Estimates, from a fitted model

Columns: ML-estimated bandgap [eV]; ML-estimated enthalpy of formation ΔH_f [eV/at.]; ML-estimated shear modulus [GPa]; ML-estimated volume per atom [Å³ per atom]
PrCoO₂ | 1.3, -2.50, 52, 13.4
ordered Al₀.₈₇₅Ga₀.₁₂₅P | 2.5, -0.76, 48, 20
K₂MnV₂Si₀.₀₆O₆.₉₄ | 2.0, -2.40, 17, 16.7
Ba₄Ge₃S₉Br₂ | 2.9, -1.55, 15, 29
SbGeRh | 0.60, -0.44, 75, 18.9
KZr₂NdO₆ | 5.0, -3.56, 80, 14.0
As₂Se₂.₄S₀.₆ | 1.9, -0.17, 13, 25
Ba₂GdK₀.₁₅In₀.₈₅Se₅ | 2.3, -1.86, 21, 30
La₆Zn₃SbPS₁₆ | 2.4, -1.68, 28, 23
Sr₄Ir₀.₃Sn₀.₇O₆ | 1.7, -2.76, 51, 15.3
KBi₂Br₇ (P-1) | 2.7, -0.99, 6.0, 34
Ba₂As₀.₅Bi₁.₅Se₅ | 1.0, -1.19, 21, 31
KSbAs₂S₆ | 2.1, -0.43, 10, 25
Ba2NdAg5S6 | 1.9, -1.21, 23, 23
BaMo₀.₉W₀.₁O₄ | 4.3, -2.69, 26, 16.5
CdSe0.71Te0.29 | 1.5, -0.66, 15, 29
KMg4Ge3As7 | 1.2, -0.42, 24, 24
ZnGa₄CuO₈ | 2.9, -1.99, 68, 10.4
Sm₂Fe₂Se₂O₃ (I4/mmm) | 1.6, -2.27, 44, 16.3
Sc1.3Y0.7CdSe4 | 1.6, -1.62, 22, 26
AgGa₅Te₈ | 1.1, -0.42, 19, 30
Bi₁.₈In₀.₂Se₃ | 0.61, -0.34, 18, 28
NbBiSeI₆ | 1.1, -0.46, 8, 38
Al₉Ag₉As₂P₆Se₁₂ | 1.8, -0.53, 23, 22